Estimated by a model fitted to DFT

* HfO2 (Pca21), K_Hf-Ti_Hf complex: ML-HSE06 binding energy for all-neutral constituents 0.91 eV